Surrogate-model predictions

[ML-estimated DFT-HSE06] monoclinic ZrO2 (P21/c), Li on Zr's site next to Mg on Zr's site: binding energy (positive if they attract) (Fermi level at mid-gap) = -0.88 eV
[estimated DFT-HSE06] Si-I, complex of a vanadium interstitial and a F interstitial: binding energy (positive if they attract) (Fermi level at the valence band's top) = -0.01 eV
[ML-predicted DFT-HSE06] α-Al2O3 (#167), Li–Ge complex (LiAl–GeAl): binding energy (positive if they attract) (Ge_Al(+1) + Li_Al(0) → Ge_Al–Li_Al(+1)) = 0.45 eV
[estimated DFT-HSE06] HfZrO4 (Pc), Ca on Hf's site next to Mg on Zr's site, an ordered alloy: binding energy (positive if they attract) (Fermi level at mid-gap) = -0.54 eV
[surrogate DFT-HSE06] wurtzite ZnO (#186), Li–Ga complex (Li_i–Ga_Zn): binding energy (positive if they attract) (Ga_Zn(+1) + Li_i(+1) → Ga_Zn–Li_i(+2)) = -0.56 eV
[ML-predicted DFT-HSE06] 3C-SiC (F-43m), Ga on C's site next to Sb on C's site: binding energy (positive if they attract) (Fermi level at the conduction band's bottom) = 0.31 eV
[ML-estimated DFT-HSE06] monoclinic HfO2 (P21/c), interstitial Li next to interstitial Ni: binding energy (positive if they attract) (Li_i(+1) + Ni_i(0) → Li_i–Ni_i(+1)) = 0.21 eV
[ML-estimated DFT-HSE06] rutile GeO2, Ga–Ag complex (GaGe–AgGe): binding energy (positive if they attract) (between neutral defects) = 0.84 eV